Estimates, from a fitted model

Columns: ML-estimated mean atomic volume [Å³]; ML-estimated coefficient of linear thermal expansion [10⁻⁶/K]; ML-estimated coefficient of thermal conductivity [W/(m K)]; ML-estimated Debye temperature θ_D [K]
Mo2O8RbSc = 17.82, 17.3, 2.5, 273
NaVH4C2O6 = 10.35, 20.5, 1.8, 389
BBr3CCe3 = 24.2, 15.2, 2.1, 214
ordered Cs0.5Na0.5H2SNO3 = 13.08, 29.8, 0.8, 279
AsF2H8NO6 = 9.59, 27.3, 1.1, 298
AuIr4S4N2Cl2F4 = 17.60, 14.7, 2.7, 196
BiCa2O6Sb = 13.72, 10.5, 1.7, 426
EuV0.75Cr0.25S2O8 = 12.83, 12.4, 2.7, 358